Values estimated by a neural network for known or invented materials (not first-principles results)

According to ML-r2SCAN, Ge2 Mg1 S14 Sm6 (P3) has a r2SCAN-BTE orientationally averaged lattice thermal conductivity at 300 K in the isotopically pure limit of 1.95 W/m-K. According to ML-HSE06, Cr1 N1 Nb2 O5 (Pmn21) has a predicted bandgap energy of 2.74 eV. According to ML-r2SCAN, Bi12 Mn1 O28 Ta3 (P1) has a hole effective mass of 6.0 m_e. According to ML-r2SCAN+rVV10, Sr6SbN3 (P21/m) (remark: without LO-TO splitting) has a maximum zone-center phonon frequency (no LO-TO splitting) of 445 1/cm. At the ML-HSE06 level, Ca1 Cr1 O8 V2 (C2/m) shows a predicted bandgap energy of 2.29 eV. According to ML-r2SCAN, Ca2 N1 Pt1 Ru1 (100) (P4/mmm) has a specific surface energy of 1.10 J m⁻². At the ML-r2SCAN+rVV10 with HSE06 band edges level, zinc-blende ZnTe(110) with a tetragonal WSi2(110) overlayer (remark: this method failed a lab check) shows an n-type Schottky barrier of 1.05 eV. According to ML-r2SCAN+rVV10 with HSE06 band edges, P63/mmc Ru(0001) on P63/mmc BN(0001), fit 2 (remark: this method failed a lab check) has an n-type Schottky barrier of 2.49 eV.